Rough figures, taken from calculations and perturbed at random

* 4H-SiC, C_i-C_i pair: approximate HSE06 fixed-charge binding energy (q = +1) 4.9 eV
* monoclinic HfO2, Sn on Hf's site next to Sr on Hf's site: approximate HSE06 (remark: the host may rearrange around Sn_Hf–Sr_Hf(0); the host may rearrange around Sr_Hf(0)) pair binding energy at total charge 0 0.77 eV
* beta-Ga2O3 in C2/m, complex of a Hf_Ga substitution and Mg on the Ga site: approximate HSE06 binding energy (positive if they attract) (Fermi level at the host's own trapped hole's level) -0.23 eV
* α-Al2O3 in R-3c, C_O-Cu_i pair: approximate HSE06 (remark: C_O–Cu_i(+4) may not be converged; a level of C_O–Cu_i may be missing) defect-pair binding energy for C_O(+2) + Cu_i(+2) → C_O–Cu_i(+4) 0.49 eV
* wurtzite GaN, Cd substituting for Ga as a nearest neighbour of Al at a site normally held by Ga: approximate HSE06 reaction energy gain for Al_Ga(0) + Cd_Ga(-1) → Al_Ga–Cd_Ga(-1) 0.15 eV
* α-quartz SiO2 in P3221, single Sn atom replacing Si next to the B_Si substitutional defect: approximate HSE06 energy released by the reaction B_Si(-1) + Sn_Si(0) → B_Si–Sn_Si(-1) 0.34 eV
* wurtzite AlN in P63mc, Ga substituting for Al adjacent to a single Si atom replacing Al: approximate HSE06 binding energy associated with Ga_Al(0) + Si_Al(+1) → Ga_Al–Si_Al(+1) -0.05 eV